According to an ML model of a dielectric-dependent hybrid + SOC, a PbHfxSn1−xO3 (x = 0.75)/CaSnxGe1−xO3 (x = 0.5) heterostructure, (001) orientation, at the in-plane lattice constant of KTaO3 (remark: this method failed a lab check) has a valence band offset Ev(PbHf0.75Sn0.25O3) − Ev(CaSn0.5Ge0.5O3) of 1.18 eV.

At the ML-r2SCAN meta-GGA level, monoclinic Ge1 O28 Si7 Y8 in Cm shows a shear elastic modulus of 57 GPa.